{"compound": "a-Sn0.86Si0.14O2", "method": "ML-r2SCAN+rVV10", "remark": "a learned potential made the glass", "material density [g/cm^3]": 6.0}
{"compound": "amorphous B37Hf34P29 oxide", "method": "ML-r2SCAN+rVV10", "remark": "a learned potential made the glass", "material density [g/cm^3]": 4.5}
{"compound": "Fe72Nb16Zn12 metallic glass", "method": "ML-r2SCAN meta-GGA", "remark": "a learned potential made the glass", "material density [g/cm^3]": 7.9}
{"compound": "a-Si0.84Zr0.16OxNy (N/(N+O) = 0.52)", "method": "ML-r2SCAN+rVV10", "remark": "a learned potential made the glass", "material density [g/cm^3]": 3.2}
{"compound": "amorphous Co66Ba15Fe19", "method": "ML-r2SCAN meta-GGA", "remark": "a learned potential made the glass", "material density [g/cm^3]": 7.0}
{"compound": "a-S89Ge11", "method": "ML-r2SCAN+rVV10", "remark": "a learned potential made the glass", "material density [g/cm^3]": 2.2}
{"compound": "amorphous Sb oxynitride with 35% N", "method": "ML-r2SCAN+rVV10", "remark": "a learned potential made the glass", "material density [g/cm^3]": 5.7}
{"compound": "a-ZnO-Ga2O3-WO3 (18.3 mol% Ga2O3 and 10.7 mol% WO3, balance ZnO)", "method": "ML-r2SCAN+rVV10", "remark": "a learned potential made the glass", "material density [g/cm^3]": 5.7}
{"compound": "a-Si0.63La0.16Zr0.14B0.07OxNy (N/(N+O) = 0.64)", "method": "ML-r2SCAN+rVV10", "remark": "a learned potential made the glass", "material density [g/cm^3]": 4.0}
{"compound": "a-Al2O3-HfO2-ZrO2-SiO2 (28.4 mol% HfO2, 23 mol% ZrO2 and 13.5 mol% SiO2, balance Al2O3)", "method": "ML-r2SCAN+rVV10", "remark": "a learned potential made the glass", "material density [g/cm^3]": 5.1}
{"compound": "a-Si0.76Al0.15Zr0.09OxNy (N/(N+O) = 0.31)", "method": "ML-r2SCAN+rVV10", "remark": "a learned potential made the glass", "material density [g/cm^3]": 2.9}
{"compound": "a-Se64Sb20Ge16", "method": "ML-r2SCAN+rVV10", "remark": "a learned potential made the glass", "material density [g/cm^3]": 4.7}
{"compound": "amorphous Al67La20Ir13 oxynitride with 52% N", "method": "ML-r2SCAN+rVV10", "remark": "a learned potential made the glass", "material density [g/cm^3]": 5.0}
{"compound": "a-TiO2-B2O3-P2O5-GeO2 (22.2 mol% B2O3, 8.5 mol% P2O5 and 6.5 mol% GeO2, balance TiO2)", "method": "ML-r2SCAN+rVV10", "remark": "a learned potential made the glass", "material density [g/cm^3]": 3.0}
{"compound": "Ni45Ti42Co13 metallic glass", "method": "ML-r2SCAN meta-GGA", "remark": "a learned potential made the glass", "material density [g/cm^3]": 7.0}
{"compound": "a-Ta2O5-TeO2-ZrO2 (36.1 mol% Ta2O5 and 27.2 mol% ZrO2, balance TeO2)", "method": "ML-r2SCAN+rVV10", "remark": "a learned potential made the glass", "material density [g/cm^3]": 6.6}
{"compound": "a-Te56Se34Ge10", "method": "ML-r2SCAN+rVV10", "remark": "a learned potential made the glass", "material density [g/cm^3]": 5.2}
{"compound": "amorphous Al38Fe31W16Si15 oxide", "method": "ML-r2SCAN+rVV10", "remark": "a learned potential made the glass", "material density [g/cm^3]": 4.2}
{"compound": "a-Ti0.7Sn0.3O2", "method": "ML-r2SCAN+rVV10", "remark": "a learned potential made the glass", "material density [g/cm^3]": 4.8}
{"compound": "a-Te83Se17", "method": "ML-r2SCAN+rVV10", "remark": "a learned potential made the glass", "material density [g/cm^3]": 5.6}
{"compound": "a-Si0.74La0.14Al0.12OxNy (N/(N+O) = 0.17)", "method": "ML-r2SCAN+rVV10", "remark": "a learned potential made the glass", "material density [g/cm^3]": 3.2}
{"compound": "a-Si0.55Al0.31B0.14OxNy (N/(N+O) = 0.15)", "method": "ML-r2SCAN+rVV10", "remark": "a learned potential made the glass", "material density [g/cm^3]": 2.5}
{"compound": "amorphous Al53La32Cr15 oxynitride with 9% N", "method": "ML-r2SCAN+rVV10", "remark": "a learned potential made the glass", "material density [g/cm^3]": 4.6}
{"compound": "amorphous Hf31Si31N28Sn10 oxide", "method": "ML-r2SCAN+rVV10", "remark": "a learned potential made the glass", "material density [g/cm^3]": 5.2}
{"compound": "a-Sb77As18Se5", "method": "ML-r2SCAN+rVV10", "remark": "a learned potential made the glass", "material density [g/cm^3]": 5.9}
{"compound": "amorphous Si85Ba15 oxide", "method": "ML-r2SCAN+rVV10", "remark": "a learned potential made the glass", "material density [g/cm^3]": 2.8}
{"compound": "amorphous Sn46La40Al14 oxide", "method": "ML-r2SCAN+rVV10", "remark": "a learned potential made the glass", "material density [g/cm^3]": 6.0}
{"compound": "a-Ge47Te38In15", "method": "ML-r2SCAN+rVV10", "remark": "a learned potential made the glass", "material density [g/cm^3]": 5.7}
{"compound": "amorphous Sn51Zn43In6 oxide", "method": "ML-r2SCAN+rVV10", "remark": "a learned potential made the glass", "material density [g/cm^3]": 6.3}
{"compound": "a-ZnO-In2O3-SiO2 (35.5 mol% SiO2 and 18.3 mol% In2O3, balance ZnO)", "method": "ML-r2SCAN+rVV10", "remark": "a learned potential made the glass", "material density [g/cm^3]": 5.0}
{"compound": "a-Al2O3-HfO2-Lu2O3 (42.4 mol% Al2O3 and 1.4 mol% Lu2O3, balance HfO2)", "method": "ML-r2SCAN+rVV10", "remark": "a learned potential made the glass", "material density [g/cm^3]": 6.3}
{"compound": "amorphous Ta74Al26 oxynitride with 24% N", "method": "ML-r2SCAN+rVV10", "remark": "a learned potential made the glass", "material density [g/cm^3]": 7.4}